Rough figures, taken from calculations and perturbed at random

## alpha-Ge, As_Ge substitutional defect and a single C atom replacing Ge side by side
approximate HSE06 results
binding energy (positive if they attract) (between neutral defects): -0.1 eV

## wurtzite GaN, Be at a site normally held by Ga in the first coordination shell of F substituting for N
approximate HSE06 results
pair binding energy for a Fermi level at the valence band's top: 1.3 eV

## β-Ga2O3, Ca at a site normally held by Ga next to Li occupying one Ga site
approximate HSE06 results
binding energy (positive if they attract) (Fermi level at mid-gap): 0.1 eV

## HfZrO4 (Pc), 1NN complex of one F atom in place of a host O atom with Ga on the Hf sublattice, an ordered alloy
approximate HSE06 results
remark: the host may rearrange around F_O–Ga_Hf(-2); some electrons of Ga_Hf(-3) may be the host's own; the host may rearrange around Ga_Hf(-3)
Fermi-level-dependent binding energy at the conduction band's bottom: 0.81 eV

## m-HfO2, Ta on the Hf sublattice immediately neighbouring substitutional Sr on the Hf site
approximate HSE06 results
binding energy (Fermi level at mid-gap): 0.87 eV

## rock-salt MgO, Ti_Mg-V_Mg pair
approximate HSE06 results
binding energy (positive if they attract) (Ti_Mg(+1) + v_Mg(-2) → Ti_Mg–v_Mg(-1)): 1.1 eV

## 3C-SiC, 1NN complex of N occupying one C site with C occupying one Si site
approximate HSE06 results
binding energy of the complex formed via C_Si(0) + N_C(+1) → C_Si–N_C(+1): -0.17 eV

## monoclinic ZrO2, nearest-neighbor pair of calcium substituting for zirconium and calcium substituting for zirconium
approximate HSE06 results
remark: the host may rearrange around Ca_Zr–Ca_Zr(0); the host may rearrange around Ca_Zr(0)
binding energy (positive if they attract) (Ca_Zr(0) + Ca_Zr(0) → Ca_Zr–Ca_Zr(0)): 0.5 eV